README: all listed values are machine-learned estimates of what the stated method would give and should not be cited as calculations or measurements. Some random noise has been added.

For the E<sub>bind</sub> (energy released on pairing) for neutral pair from neutral constituents of a Be–O defect pair (Be<sub>Ga</sub>–O<sub>i</sub>) in CuAu-I ordered In<sub>0.5</sub>Ga<sub>0.5</sub>As (P-4m2, long-range-ordered alloy), ML-HSE yields 1.10 eV.
In this work, the interface segregation energy (referenced to the dopant inside the semiconductor, negative if the best interface site attracts it) for the YIn/Si (111) interface with Mg occupying one Si site (remark: an idealized interface) at the ML-r²SCAN level is about -2.4 eV.
For one N atom in an interstitial position placed at the amorphous Hf₀.₇Al₀.₃O₁.₅₉N₀.₁₈-on-SiGe (100) interface (remark: an idealized interface; a learned potential made the glass), the ML-r²SCAN dopant segregation energy is -2.2 eV.
Applied to Zr_i–Ge_Si in Si-I, ML-HSE gives the association energy (energy cost of separating the pair) for neutral defects as about 0.11 eV.
We report the ML-r²SCAN film-substrate work of separation (including relaxation, with the impurity remaining on the surface where it is more stable) for tetragonal zirconia-structured ZrO₂ (001) covered first with a sheet density of 1.2e15 Mn atoms per cm² and then with Ag (001) (remark: not checked against measurements) as about 2.2 J/m^2.
The binding energy (positive if they attract) (between neutral defects) obtained with ML-HSE for a nearest-neighbor Mo_Ge–Sr_Ge pair in diamond-cubic germanium is about 1.74 eV.
In the case of a single W interstitial at the interface that Ge (100) forms with NiSi (remark: an idealized interface), the dopant segregation energy (best interface site relative to the semiconductor interior, negative if the interface is preferred) from ML-r²SCAN is -4.2 eV.
Checked the ML-r²SCAN minimum segregation energy (interface minus semiconductor interior, at the most favourable site) for the F interstitial sitting between the ScAl₃ film and the Si (110) surface (remark: an idealized interface) and got -2.2 eV.
For one Ni atom in an interstitial position at the boundary between Si (111) and a film of ScNiSi (remark: an idealized interface), we find the ML-r²SCAN interface segregation energy (referenced to the dopant inside the semiconductor, negative if the best interface site attracts it) to be about -1.1 eV.
The ML-r2SCAN+rVV10 prediction for the relaxed separation energy per unit area of a film of Nb (110) on V₂C (111) with 10.1 F atoms per square nanometre at the interface (remark: this method has passed no lab check, and failed one on pairs that react) is about 1.76 J/m^2.
The predicted complex binding energy (neutral defects, positive = bound) for the Mo-H pair (Mo_i–H_O) in hexagonal lanthanum oxide (P-3m1), using ML-HSE, is about 3.2 eV.
The predicted segregation energy for an interface between EuSi₂ and Si (110) containing In substituting for Si (remark: an idealized interface), using ML-r²SCAN, is -1.4 eV.
Here the relaxed work of separation for Mo (110) deposited over 1.4e15 C atoms per square centimetre on Nb₂O₅ (111) (remark: this method failed a lab check: a work of adhesion's change between two substrates) is given by ML-r2SCAN+rVV10 as 0.6 J/m^2.
For a nearest-neighbor Cl_Si–Znᵢ pair in diamond cubic silicon (#227), the ML-HSE binding energy (positive if they attract) (between neutral defects) is 2.5 eV.
